Task: estimate the ML-r²SCAN result for amorphous Al84Si10Y6 oxide (remark: a learned potential made the glass).
Answer: estimated bandgap with tail states 4.25 eV

Task: estimate the ML-HSE06 result for a-Si–Sb–S (9 at.% Si, 10 at.% Sb and 81 at.% S) (remark: a learned potential made the glass).
Answer: estimated E_gap (excl. tail states) 2.67 eV